These calculated values have been blurred a little, so none is exact

Q: What does approximate HSE06 hybrid DFT give for an O–W defect pair (O_{i}–W_{Hf}) in monoclinic hafnium oxide (P21/c)?
A: The Eb (> 0 is attractive) for neutral defects is 2.46 eV.

Q: What does approximate HSE06 hybrid DFT give for B on Ga's site next to C on N's site in wurtzite GaN (P63mc)?
A: The trap level Et − Ev (0/-) is 1.11 eV.